SSrTeZn in R3m was studied in ML-r²SCAN+rVV10, where its isochoric specific heat at 298 K equals 0.303 J/(g K).